Estimated by a model fitted to DFT

1. AlAs in F-43m, Sn migration by the interstitial mechanism, zinc-blende, charge +4: ML-predicted r²SCAN migration barrier 2.22 eV
2. CuAu-type In0.5Ga0.5As, P_As-B_Ga, ordered arrangement of the alloy atoms: ML-predicted HSE06 binding energy (positive if they attract) (between neutral defects) -0.11 eV
3. SiC in P63mc, As migration by the interstitial mechanism, 4H, charge +1: ML-estimated r²SCAN migration barrier 2.31 eV
4. magnesia (MgO), Ti_Mg-As_Mg: ML-HSE06 binding energy (positive if they attract) (As_Mg(0) + Ti_Mg(+1) → As_Mg–Ti_Mg(+1)) 0.65 eV
5. c-indium(III) oxide, O_i-Si_O: ML-HSE06 (remark: shallow levels aren't counted) transition level above valence band (+4/+2) 1.66 eV
6. alpha-Al2O3 in R-3c, interstitial Li next to interstitial O: ML-HSE06 binding energy (positive if they attract) (Fermi level at the conduction band's bottom) 0.62 eV
7. gallium(III) phosphide (GaP), P-vacancy-assisted migration of P-site Si, neutral: ML-estimated r²SCAN migration barrier 2.71 eV
8. Si2N2O in Cmc21, Y on Si's site next to interstitial Cl: estimated HSE06 binding energy (positive if they attract) (Y_Si(-1) + Cl_i(-1) → Y_Si–Cl_i(-2)) 0.18 eV
9. monoclinic hafnia in P21/c, monoclinic, Mg_Hf-As_Hf: ML-HSE06 binding energy (positive if they attract) (As_Hf(+1) + Mg_Hf(-2) → As_Hf–Mg_Hf(-1)) 0.8 eV
10. ordered Hf0.5Zr0.5O2 in Pc, monoclinic, W_Hf-S_O, ordered arrangement of the alloy atoms: ML-predicted HSE06 binding energy (positive if they attract) (S_O(0) + W_Hf(-1) → S_O–W_Hf(-1)) 0.81 eV
11. copper(I) oxide (Cu2O) in Pn-3m, cubic, Ta_Cu-Sn_Cu: surrogate HSE06 binding energy (positive if they attract) (Sn_Cu(0) + Ta_Cu(+1) → Sn_Cu–Ta_Cu(+1)) 0.97 eV
12. germanium (Ge), Zn_Ge-Be_Ge: ML-predicted HSE06 binding energy (positive if they attract) (Be_Ge(-2) + Zn_Ge(-2) + h⁺ → Be_Ge–Zn_Ge(-3)) -0.82 eV
13. orthorhombic nickel monosilicide, Ni-vacancy-assisted migration of Ni-site I: surrogate r²SCAN migration barrier 2.4 eV
14. gallium(III) arsenide (GaAs), C_i-Cu_Ga: ML-estimated HSE06 (remark: shallow levels aren't counted) transition level above valence band (0/-1) 0.78 eV
15. zinc(II) oxide (ZnO), Mn_i diffusion, +3 charge state: estimated r²SCAN migration barrier 0.9 eV
16. cubic scandia, F_i-Fe_Sc: ML-estimated HSE06 binding energy (positive if they attract) (Fe_Sc(+2) + F_i(0) → Fe_Sc–F_i(+2)) 0.25 eV